Estimates for ideal, clean interfaces

Formula & Functional & Remark & Ideal work of separation [J m-2] \\
\hline
fcc Au(110)/tetragonal Pb$_{2}$ZrTiO$_{6}$(110) [perovskite (100)] junction & ML-predicted r2SCAN+rVV10 & this method failed a lab check: work of separation & 0.96 \\
δ-Ni$_{2}$Si(100)/cubic Si(111) junction & ML-predicted r2SCAN+rVV10 & this method failed a lab check: work of separation & 3.98 \\
tetragonal Sr$_{4}$P$_{2}$O(001)/cubic RbCl(100) junction & ML-predicted r2SCAN+rVV10 & - & 0.7 \\
Fm-3m Pb(100) on R-3c ZnCO3(10-14) & ML-predicted r2SCAN+rVV10 & this method failed a lab check: work of separation & 0.4 \\
hexagonal ZnS(10-10)/trigonal Tm$_{2}$O$_{2}$S(0001) junction & ML-predicted r2SCAN+rVV10 & - & 0.83 \\
hexagonal LaCu$_{2}$(10-11)/TaN(10-10) [P-6m2] junction & ML-predicted r2SCAN+rVV10 & - & 2.23 \\
ZrN(100) [Fm-3m]/BaSnF6(11-20) [R-3] & ML-predicted r2SCAN+rVV10 & this method failed a lab check: work of separation & 2.13 \\
hexagonal LaZn$_{5}$(10-10)/cubic LiBr(100) junction & ML-predicted r2SCAN+rVV10 & this method failed a lab check: work of separation & 0.52 \\
cubic Fe(100)/α-MoB(001) junction & ML-predicted r2SCAN+rVV10 & - & 4.96 \\
L12 ThRh$_{3}$(100)/fcc Co(110) junction & ML-predicted r2SCAN+rVV10 & - & 4.24 \\
A15 Nb$_{3}$Te(110)/tetragonal CoSn$_{2}$(101) junction & ML-predicted r2SCAN+rVV10 & - & 3.64 \\
hexagonal NbSi$_{2}$(10-10)/tetragonal TaO$_{2}$(100) junction & ML-predicted r2SCAN+rVV10 & - & 1.65 \\
cubic CoGa(110)/cubic YMg(110) junction & ML-predicted r2SCAN+rVV10 & - & 2.67 \\
TiSi$_{2}$(111) [Fddd]/orthorhombic YGe(111) junction & ML-predicted r2SCAN+rVV10 & - & 2.03 \\
cubic YH$_{2}$(110)/tetragonal Y$_{2}$BiO$_{2}$(103) junction & ML-predicted r2SCAN+rVV10 & - & 1.38 \\
Pm-3n V3Si(110) on Pnma GdScO3(100) & ML-predicted r2SCAN+rVV10 & this method failed a lab check: work of separation & 2.59 \\
L12 HfIr$_{3}$(111)/hexagonal Re(0001) junction & ML-predicted r2SCAN+rVV10 & - & 6.37 \\
tetragonal Pt$_{3}$Ge(211)/hexagonal LaGa$_{2}$(10-11) junction & ML-predicted r2SCAN+rVV10 & - & 2.97 \\
trigonal Pr$_{2}$O$_{2}$S(01-11)/tetragonal PtS(110) junction & ML-predicted r2SCAN+rVV10 & - & 1.06 \\
Al$_{3}$Sc(111)/SrO(110) & ML-predicted r2SCAN+rVV10 & this method failed a lab check: a work of adhesion's change between two substrates & 1.68 \\
tetragonal Ti$_{4}$O$_{5}$(100)/orthorhombic FeAl$_{3}$Si$_{2}$(001) junction & ML-predicted r2SCAN+rVV10 & - & 2.32 \\
orthorhombic Pt$_{2}$Ge$_{3}$(100)/tetragonal Bi$_{2}$O$_{2}$Te(101) junction & ML-predicted r2SCAN+rVV10 & this method failed a lab check: work of separation & 1.22 \\
Tl(0001) on B-ended MoB2(0001) (rhombohedral MoB2 structure) & ML-predicted r2SCAN+rVV10 & this method has passed no lab check, and failed one on pairs that react & 1.53 \\
cubic MgPd(110)/α-Ta(110) junction & ML-predicted r2SCAN+rVV10 & - & 3.26 \\
Fm-3m LaBi(100) on I-42m Zr3GeO8(001) & ML-predicted r2SCAN+rVV10 & this method failed a lab check: work of separation & 1.33 \\
rhombohedral NiS(11-20)/hexagonal NbAu$_{2}$(11-20) junction & ML-predicted r2SCAN+rVV10 & - & 2.22 \\
bcc Ra(100)/cubic ScB$_{12}$(100) junction & ML-predicted r2SCAN+rVV10 & - & 2.13 \\
hexagonal Ti(10-11)/SiO$_{2}$(100) [I-42d] junction & ML-predicted r2SCAN+rVV10 & this method failed a lab check: work of separation & 3.13 \\
tetragonal SrGa$_{4}$(101)/rhombohedral NiS(11-20) junction & ML-predicted r2SCAN+rVV10 & - & 1.62 \\
orthorhombic GdAlO$_{3}$(110)/layered LiNbO$_{2}$(0001) junction & ML-predicted r2SCAN+rVV10 & - & 1.72 \\
Pmc21 InGaN2(110) [wurtzite (10-10)] on P21/m PbTi3O7(001) & ML-predicted r2SCAN+rVV10 & - & 1.17 \\
Fm-3m Au(111) on P21/c SrBiO3(011) & ML-predicted r2SCAN+rVV10 & this method failed a lab check: work of separation & 0.86 \\